FeSc₄Sb (space group C2/c, No. 15)
functional: ML-r²SCAN
ωp: 1.50 eV

V₄Ta₈Ge₃C₆ (space group C2/m, No. 12)
functional: ML-r²SCAN
plasma energy ħω_p (r2SCAN): 2.99 eV

GaIn₂Au₆ (space group P2₁/m, No. 11)
functional: ML-r²SCAN
ωp: 5.86 eV

Pu2Ti3Co9Cu6Pd12 (space group P1)
functional: ML-r²SCAN
ωp: 2.46 eV

CuNi6Zn2 (space group Fmmm)
functional: ML-r²SCAN
ωp: 5.35 eV

Sc₄Zn₅Sb₄Au₅ (space group C2/m, No. 12)
functional: ML-r2SCAN+rVV10
ωp: 2.72 eV

Cd₂AgCe (space group Fm-3m, No. 225)
functional: ML-r²SCAN
ωp: 3.50 eV

Ag₂Au₂CaBa (space group P2₁/c, No. 14)
functional: ML-r²SCAN
ωp: 3.41 eV

Sc₄Te₄Se (space group I4/mmm, No. 139)
functional: ML-r²SCAN
ωp: 2.82 eV

RhCa₃Si₃ (space group Cmcm, No. 63)
functional: ML-r²SCAN
ωp: 2.76 eV

NbTi₃C₂P₂ (space group P3m1, No. 156)
functional: ML-r²SCAN
ωp: 3.44 eV

Bi4Pd3Pt20Rh (space group P4/mmm)
functional: ML-r²SCAN
ωp: 3.14 eV